# Properties predicted by machine learning for materials that may not exist

W(110) on CaCO3(10−14) (calcite structure) by ML-r2SCAN+rVV10 with HSE06 band edges -> electron barrier 3.24 eV
TiCa2O4 (P4_122, tetragonal), interstitial Ca diffusion, ion charge: 2, path: the easiest by ML-HSE06 on a learned potential's paths -> migration barrier 0.21 eV